ML-GW (G₀W₀@HSE06) gives orthorhombic ordered CdS$_{0.25}$Se$_{0.75}$ in Pmm2, No. 25 an estimated electronic band gap of 2.04 eV. ML-HSE06 predicts that triclinic cadmium metasilicate in P$\bar{1}$, No. 2 has an estimated electronic band gap of 4.26 eV. ML-HSE06 gives Gd2Al3In4Sb3O21 in Pnma an estimated electronic band gap of 3.97 eV. ML-HSE06 predicts that monoclinic Cs1 I1 O8 P2 in C2/m, No. 12 has an estimated electronic band gap of 3.61 eV. ML-HSE06 gives RbCuSc2S4 in Cmcm an estimated electronic band gap of 1.64 eV. ML-HSE06 gives rhombohedral Ag3 Li1 S3 in R$\bar{3}$, No. 148 an estimated electronic band gap of 0.00 eV. ML-HSE06 gives orthorhombic Am2 Dy1 O4 in Pbam, No. 55 (remark: 4f levels left out) an estimated electronic band gap of 0.00 eV. ML-HSE06 predicts that orthorhombic GaMoH$_{15}$C$_{13}$O$_3$ in Fdd2, No. 43 has an estimated electronic band gap of 3.83 eV. ML-HSE06 predicts that HfNp(PO4)2 in C2 has an estimated electronic band gap of 3.02 eV. ML-HSE06 gives Sr2PtIrN2 in Pmmm an estimated electronic band gap of 0.00 eV. ML-HSE06 gives tetragonal Ag18 Cd16 F4 S10 Zn11 in P$\bar{4}$m2, No. 115 an estimated electronic band gap of 0.00 eV. ML-PBE0 predicts that monoclinic O12 Sc5 Te2 in C2/m, No. 12 has an estimated electronic band gap of 1.31 eV. ML-HSE06 predicts that CaGe2Sb2 in R-3m has an estimated electronic band gap of 0.00 eV. ML-HSE06 predicts that Y6SO12 in R-3 has an estimated electronic band gap of 4.73 eV. ML-HSE06 predicts that GaB2 in Pnma has an estimated electronic band gap of 0.00 eV. ML-HSE06 gives tetragonal Ag24 F8 S7 Te1 in I4cm, No. 108 an estimated electronic band gap of 1.01 eV.